Estimated by a model fitted to DFT

film of W₂C (010) (Pbcn) on CaAl₄O₇ (100) (C2/c) by surrogate r²SCAN+rVV10 (remark: this method failed a lab check: work of separation) -> interfacial work of separation 1.69 J/m^2
P212121 BeO2H2(001) on C2/m SrBi2O4(100) by surrogate r²SCAN+rVV10 -> interfacial work of separation 0.28 J/m^2